Source of all values: a machine-learned model estimating the named method's output, not calculations or measurements. Some random noise has been added.

The work of separation after relaxation obtained with surrogate DFT (r2SCAN) for Sn (100)/SnO2 (101) with 0.17 ML of Si between film and substrate (remark: not checked against measurements) is 0.2 J/m2.
Going by surrogate DFT (r2SCAN), the separation energy per unit area (after relaxation, impurity kept on the side that minimizes the energy) for the interface between Re (0001) and YVO4 (100) containing S impurities at 1.1e15 cm⁻² (remark: not checked against measurements) should be 0.01 J/m2.
We report the surrogate DFT (r2SCAN) work of separation after relaxation for the Bi (0001)/Nb2O5 (111) interface with Zr at 2.00 monolayer coverage (remark: not checked against measurements) as 2.0 J/m2.
Surrogate DFT (r2SCAN) | the Sb (0001)/La2O3 (0001) interface with 7.5e14 C atoms per square centimetre (remark: not checked against measurements) | interfacial work of separation | 0.2 J/m2
For a layer of Cu (111) on a substrate of SrO-terminated SrTiO3 (001) with an amount of H equivalent to 0.60 ML sandwiched between them (remark: not checked against measurements), the impurity-modified work of separation at the surrogate DFT (r2SCAN) level of theory is 0.3 J/m2.
When a film of Cd (0001) on β-gallia-structured Al2O3 (100) with Si impurities at 1.2e15 cm⁻² at the interface (remark: this method failed a lab check: a work of adhesion's change between two substrates) is treated with surrogate r2SCAN+rVV10, the relaxed work of separation (cost per unit area of detaching the film, with the impurity on the more favourable face) is 0.34 J/m2.
This section concerns the Au (111)/V-terminated SrVO3 (001) boundary decorated with H at an areal density of 9.1 nm^-2 (remark: this method has passed no lab check, and failed one on pairs that react), whose relaxed film-substrate work of separation in surrogate r2SCAN+rVV10 is 0.4 J/m2.
Within the surrogate DFT (r2SCAN) approximation, the relaxed work of separation for an interface holding 6.3 atoms/nm² of N between Sr (001) and Ti-terminated TiB2 (0001) (remark: not checked against measurements) takes the value about 2.0 J/m2.
Evaluating the impurity-modified work of separation for the Bi (0001)/Ta2C (01-12) junction incorporating 2.25 ML of S (remark: this method has passed no lab check, and failed one on pairs that react) with surrogate r2SCAN+rVV10 gives 0.6 J/m2.
According to surrogate r2SCAN+rVV10, the relaxed work of separation (cost per unit area of detaching the film, with the impurity on the more favourable face) for B-terminated NbB2 (0001) covered first with 4.0 Zr atoms per square nanometre and then with Au (001) (remark: this method has passed no lab check, and failed one on pairs that react) equals about 3.5 J/m2.
Surrogate DFT (r2SCAN) relaxed separation work (lower of the values for leaving the impurity on the film or on the substrate) for Ba (110) on Ni2Si (100) with 9.7 Ti atoms per square nanometre trapped beneath the film (remark: not checked against measurements): about 1.2 J/m2.
The work of separation for the Au (001)/VC (001) junction incorporating S at an areal density of 12.7 nm^-2 (remark: this method has passed no lab check, and failed one on pairs that react), according to surrogate r2SCAN+rVV10, is 1.07 J/m2.
With exchange and correlation described by surrogate r2SCAN+rVV10, the relaxed work of separation (impurity left on the energetically preferred surface) for the interface between In (101) and TiSi-terminated Ti5Si3 (10-11) containing a sheet density of 1.1e15 O atoms per cm² (remark: this method has passed no lab check, and failed one on pairs that react) is about 0.5 J/m2.
For reference, the surrogate r2SCAN+rVV10 work of separation after relaxation for an interface holding 10.0 Al atoms per square nanometre between TiAl (101) and Hf-terminated SrHfO3 (010) (remark: this method failed a lab check: a work of adhesion's change between two substrates) is 1.11 J/m2.
Evaluating the relaxed work of separation (cost per unit area of detaching the film, with the impurity on the more favourable face) for the interface between Nb (110) and Ru-terminated RuSi (111) containing Cl at an areal density of 2.6 nm^-2 (remark: not checked against measurements) with surrogate DFT (r2SCAN) gives 2.3 J/m2.
The surrogate DFT (r2SCAN) prediction for the separation energy per unit area (after relaxation, impurity kept on the side that minimizes the energy) of the Tl (0001)/MgF2 (101) stack with a sheet density of 7.9e14 H atoms per cm² between the layers (remark: not checked against measurements) is 0.2 J/m2.
